Estimates for ideal, clean interfaces

formula  theory  W_sep [J/m^2]
Nb₄N₅ (001) with a Zr₅Te₆ (11-20) overlayer  ML-estimated r2SCAN+rVV10  1.8
InSb (110) with a SiC₂N₄ (110) overlayer  ML-estimated r2SCAN+rVV10  0.4